Surrogate-model predictions

HfO2(−111) (baddeleyite type)–Pb(001) interface | ML-r2SCAN+rVV10 (remark: this method failed a lab check: a work of adhesion's change between two substrates) | work of separation: 0.49 J/m²